Estimated by a model fitted to DFT

Crystal & Space group & Case & Method & Result \\
\hline
diamond cubic Si & Fd-3m & interstitial F next to interstitial N & surrogate HSE06 & binding energy (positive if they attract) (F_i(+1) + N_i(-1) → F_i–N_i(0)) 2.15 eV \\
4H-SiC & - & silicon–silver defect pair (Si_C–Ag_Si) & ML-predicted HSE06 & binding energy (positive if they attract) (Ag_Si(-1) + Si_C(0) → Ag_Si–Si_C(-1)) 1.24 eV \\
m-HfO2 & - & iron–lutetium defect pair (Fe_i–Lu_Hf) & surrogate HSE06 & binding energy (positive if they attract) (Lu_Hf(-1) + Fe_i(0) → Lu_Hf–Fe_i(-1)) 0.16 eV \\
α-Al2O3 & R-3c & Sn on Al's site next to a vacancy of Al & surrogate HSE06 & binding energy (positive if they attract) (Sn_Al(+1) + v_Al(-1) → Sn_Al–v_Al(0)) 1.19 eV \\
zinc-blende GaSb & F-43m & Mg on Ga's site next to N on Sb's site & ML-predicted HSE06 & binding energy (positive if they attract) (Fermi level at mid-gap) 0.83 eV \\
GaN & - & beryllium–lanthanum defect pair (Be_i–La_Ga) & surrogate HSE06 & binding energy (positive if they attract) (La_Ga(0) + Be_i(+2) + e⁻ → La_Ga–Be_i(+1)) 0.43 eV \\
AlN & - & beryllium–carbon defect pair (Be_i–C_N) & estimated HSE06 & binding energy (positive if they attract) (C_N(-1) + Be_i(+2) → C_N–Be_i(+1)) 2.19 eV \\
MgO & Fm-3m & Ag on Mg's site next to a vacancy of Mg & estimated HSE06 & binding energy (positive if they attract) (Fermi level at the conduction band's bottom) -0.72 eV \\
wurtzite BeO & P63mc & vacancy–arsenic defect pair (Va_Be–As_O) & ML-estimated HSE06 & binding energy (positive if they attract) (As_O(+2) + v_Be(0) → As_O–v_Be(+2)) 6.25 eV \\
2H-MoS2 & P63/mmc & potassium–nitrogen defect pair (K_i–N_S) & ML-HSE06 & binding energy (positive if they attract) (Fermi level at the conduction band's bottom) 0.71 eV \\
tetragonal SrTiO3 & - & lithium–manganese defect pair (Li_i–Mn_Ti) & surrogate HSE06 & binding energy (positive if they attract) (between neutral defects) 1.9 eV \\
bixbyite Sc2O3 & - & lanthanum–fluorine defect pair (La_Sc–F_O) & surrogate HSE06 & binding energy (positive if they attract) (F_O(+1) + La_Sc(0) → F_O–La_Sc(+1)) 0.16 eV \\
InP & - & manganese–hafnium defect pair (Mn_In–Hf_In) & ML-predicted HSE06 & binding energy (positive if they attract) (Fermi level at the valence band's top) -0.12 eV \\
zircon-type ZrSiO4 & - & scandium–hafnium defect pair (Sc_Zr–Hf_Si) & ML-estimated HSE06 & binding energy (positive if they attract) (Fermi level at the valence band's top) 0.22 eV \\
zircon-type HfSiO4 & - & phosphorus–manganese defect pair (P_Si–Mn_Si) & estimated HSE06 & binding energy (positive if they attract) (between neutral defects) 4.01 eV \\
monoclinic InGaZnO4 & P2/m & vacancy–sulfur defect pair (Va_O–S_O), an ordered alloy & ML-predicted HSE06 & binding energy (positive if they attract) (S_O(0) + v_O(+2) → S_O–v_O(+2)) 0.46 eV \\
monoclinic ordered Hf0.5Zr0.5O2 & Pc & tantalum–boron defect pair (Ta_Hf–B_Zr), an ordered alloy & ML-HSE06 & binding energy (positive if they attract) (B_Zr(+1) + Ta_Hf(+1) → B_Zr–Ta_Hf(+2)) 0.24 eV \\
zincblende ZnS & - & H interstitial defect paired with a B atom occupying a Zn lattice site & ML-HSE06 & binding energy (positive if they attract) (Fermi level at the valence band's top) 0.17 eV \\
zinc-blende Si0.5Ge0.5 & - & sodium–gallium defect pair (Na_i–Ga_Si), an ordered alloy & surrogate HSE06 & binding energy (positive if they attract) (between neutral defects) 1.54 eV \\
rutile SnO2 & P42/mnm & Ca on Sn's site next to Na on Sn's site & ML-estimated HSE06 & binding energy (positive if they attract) (Ca_Sn(-2) + Na_Sn(-2) → Ca_Sn–Na_Sn(-4)) -0.88 eV \\
monoclinic ZrO2 & - & copper–phosphorus defect pair (Cu_i–P_Zr) & ML-estimated HSE06 & binding energy (positive if they attract) (P_Zr(-1) + Cu_i(-1) → P_Zr–Cu_i(-2)) 1.79 eV \\
CuAu-I ordered In0.5Ga0.5As & P-4m2 & tantalum–silicon defect pair (Ta_In–Si_In), an ordered alloy & ML-HSE06 & binding energy (positive if they attract) (Fermi level at the conduction band's bottom) 0.01 eV \\
β-Si3N4 & P63/m & Ag on Si's site next to Ti on Si's site & surrogate HSE06 & binding energy (positive if they attract) (Ag_Si(0) + Ti_Si(0) → Ag_Si–Ti_Si(0)) 0.32 eV \\
CdTe & - & copper–bromine defect pair (Cu_i–Br_Te) & surrogate HSE06 & binding energy (positive if they attract) (between neutral defects) 0.01 eV \\
Ge & - & manganese–arsenic defect pair (Mn_i–As_Ge) & ML-HSE06 & binding energy (positive if they attract) (Fermi level at the valence band's top) -0.41 eV \\
tetragonal SnO & - & vacancy–antimony defect pair (Va_O–Sb_Sn) & ML-HSE06 & binding energy (positive if they attract) (between neutral defects) 0.38 eV \\
low quartz (SiO2) & - & vacancy–zinc defect pair (Va_O–Zn_Si) & ML-HSE06 & binding energy (positive if they attract) (Zn_Si(0) + v_O(+2) → Zn_Si–v_O(+2)) 2.53 eV \\
beta-Ga2O3 & C2/m & lanthanum–indium defect pair (La_Ga–In_Ga) & surrogate HSE06 & binding energy (positive if they attract) (between neutral defects) -0.01 eV \\
rutile TiO2 & P42/mnm & As on Ti's site next to interstitial H & estimated HSE06 & binding energy (positive if they attract) (between neutral defects) 0.77 eV \\
orthorhombic Si2N2O & Cmc21 & cobalt–gallium defect pair (Co_i–Ga_Si) & ML-estimated HSE06 & binding energy (positive if they attract) (Ga_Si(-1) + Co_i(0) → Ga_Si–Co_i(-1)) 0.33 eV \\
ZnSe & - & tin–cadmium defect pair (Sn_Zn–Cd_Zn) & ML-predicted HSE06 & binding energy (positive if they attract) (Cd_Zn(0) + Sn_Zn(0) → Cd_Zn–Sn_Zn(0)) 0.15 eV \\
zinc-blende AlAs & F-43m & S on As's site next to Ta on Al's site & surrogate HSE06 & binding energy (positive if they attract) (S_As(+1) + Ta_Al(+1) → S_As–Ta_Al(+2)) -0.25 eV \\